We used a machine-learned model to estimate what the named method would give for every value below; these are not calculations or measurements. Some random noise has been added.

For the Au/SiGe(100) interface with In on the Si sublattice (remark: an idealized interface), the bulk-to-interface transfer energy (dopant energy at the best interface site minus that in the semiconductor) at the ML-r2SCAN level of theory is -0.84 eV.
Evaluating the interface segregation energy (lowest-energy interface site minus semiconductor bulk site) for an extra vanadium atom between lattice sites at the boundary between Si(100) and a film of Ta₂Ni (remark: an idealized interface) with ML-r2SCAN gives -1.9 eV.
ML-HSE06 puts the trap binding energy (last interstitial only, all species neutral, positive if trapped) for a complex of one vacancy and four P on adjoining lattice sites in α-Ge after capturing interstitial Ag at 3.3 eV.
In ML-HSE06, the pair binding energy (neutral defects, positive = bound) associated with P on C's site next to Y on Si's site in 3C-SiC (F-43m) is 1.7 eV.
If you need the complex binding energy for neutral defects (positive means attraction) for a vanadium interstitial complexed with Au replacing Si in zinc-blende Si<sub>0.5</sub>Ge<sub>0.5</sub> (ordered alloy phase), ML-HSE06 gives 2.03 eV.
For Ru(0001) on baddeleyite-type HfO₂(1̄11) with 3/4 ML of N trapped beneath the film (remark: not checked against measurements), the ML-r2SCAN relaxed work of separation (cost per unit area of detaching the film, with the impurity on the more favourable face) is 1.3 J m⁻².
The ML-HSE06 value of the trap binding energy (last interstitial only, all species neutral, positive if trapped) for Zr at an interstitial site attached to the InV complex in Si-I is 2.63 eV.
For reference, the ML-HSE06 E_bind (neutral defects, > 0 is attractive) for the Na–Al complex (Na(Si)–Al(Si)) in Si is 1.05 eV.
The predicted association energy (positive if bound) for neutral defects for a substitutional Pd atom paired with F at an interstitial site in diamond-cubic germanium (Fd-3m, cubic), using ML-HSE06, is 1.1 eV.
Our ML-HSE06 estimate of the pairing energy (neutral pair from neutral constituents, positive if bound) for a Zn_Sn-C_O pair in rutile SnO2 (P4_2/mnm, #136) is 1.4 eV.
Q: What is the ML-r2SCAN interface segregation energy (referenced to the dopant inside the semiconductor, negative if the best interface site attracts it) for Bi occupying one Si site at the SiGe(110) face beneath a layer of YGa₆ (remark: an idealized interface)? A: -0.9 eV.
For a single Mn interstitial at an interface site in the Nb/SiGe(110) stack (remark: an idealized interface), the segregation energy at the ML-r2SCAN level of theory is about -2.3 eV.
